- Fm-3m Pt(111) on Fddd InOF(100): ML-r²SCAN+rVV10 with HSE06 band edges (remark: this method failed a lab check) electron barrier 0.55 eV
- P6/mmm TaB2(10-11) on Fm-3m PbPo(110), fit 2: ML-r²SCAN+rVV10 with HSE06 band edges (remark: this method failed a lab check) electron barrier -0.43 eV
- TbZn (110)/SiC (110) (F-43m) interface: ML-r²SCAN+rVV10 with HSE06 band edges (remark: this method failed a lab check; 4f levels left out) electron barrier 0.64 eV
- WN (10-10)/BaSiF6 (11-20) interface: ML-r²SCAN+rVV10 with HSE06 band edges (remark: this method failed a lab check) electron barrier 4.61 eV
- P4/nmm Ta2Se(001) on Pa-3 RuTe2(100): ML-r²SCAN+rVV10 with HSE06 band edges (remark: this method failed a lab check) electron barrier -0.43 eV
- P42/n Nb3Si(100) on P21/m ZrS3(001): ML-r²SCAN+rVV10 with HSE06 band edges (remark: this method failed a lab check) electron barrier 0.10 eV
- Ag2F (10-10)/CuPN2 (101) interface: ML-r²SCAN+rVV10 with HSE06 band edges (remark: this method failed a lab check) electron barrier 2.17 eV
- HfRu (110)/AlVS4 (10-10) (P3121) interface: ML-r²SCAN+rVV10 with HSE06 band edges (remark: this method failed a lab check) electron barrier 0.50 eV
- body-centered cubic W (100)/AgCu2PS4 (110) interface: ML-r²SCAN+rVV10 with HSE06 band edges (remark: this method failed a lab check) electron barrier 1.66 eV
- Pd2Si (10-10)/SiB3 (100) interface, fit 2: ML-r²SCAN+rVV10 with HSE06 band edges (remark: this method failed a lab check) electron barrier 1.03 eV
- ScSi (010)/Ca2SiO4 (010) interface: ML-r²SCAN+rVV10 with HSE06 band edges (remark: this method failed a lab check) electron barrier 1.06 eV
- R-3m Bi4Se3(0001) on I4/mmm Sr2TiO4(001), fit 2: ML-r²SCAN+rVV10 with HSE06 band edges (remark: this method failed a lab check) electron barrier 2.49 eV